| Crystal | Symmetry | Method | C33 [GPa] |
|---|---|---|---|
| hexagonal CuCr3ScB | P6/mmm, No. 191 | ML-DFT-r2SCAN | 239 |
| orthorhombic Al6Zn5Ag | Cmmm, No. 65 | ML-DFT-r2SCAN | 126 |
| MgZn3Te4 | Amm2 | ML-r2SCAN+rVV10 and r2SCAN | 76 |
| tetragonal Bi3Y4Se | I4/mmm, No. 139 | ML-DFT-r2SCAN | 148 |
| monoclinic Ir3In2Be3Tm13Sr3 | C2, No. 5 | ML-DFT-r2SCAN | 90 |
| Ac2Ta6Si3Sn6Ir15 | C2 | ML-DFT-r2SCAN | 309 |
| trigonal Ti4CAs2Si | P-3m1, No. 164 | ML-DFT-r2SCAN | 265 |
| tetragonal NiTbC | P4_2/mmc, No. 131 | ML-DFT-r2SCAN | 219 |
| orthorhombic Cl | Cmce, No. 64 | ML-r2SCAN+rVV10 | 25 |
| tetragonal Ga2Pt7Ti | I4/mmm, No. 139 | ML-DFT-r2SCAN | 293 |
| tetragonal HfCaSb | P4/nmm, No. 129 | ML-r2SCAN+rVV10 | 122 |
| tetragonal In4NiPt3Sr2 | P-4m2, No. 115 | ML-DFT-r2SCAN | 107 |
| monoclinic Ag2TeS2 | C2/m, No. 12 | ML-r2SCAN+rVV10 | 66 |
| orthorhombic NbYSi3 | Ama2, No. 40 | ML-DFT-r2SCAN | 232 |
| LuNi2 | P4/mmm | ML-DFT-r2SCAN | 192 |
| TaNbInGa4Si | I-42d | ML-DFT-r2SCAN | 233 |